Machine-learning estimates, not calculations

monoclinic HfO2, one O atom in an interstitial position in the first coordination shell of one La atom in place of a host Hf atom
functional: ML-HSE06
remark: shallow levels aren't counted
transition level for -1/-3 relative to the VBM: 2.69 eV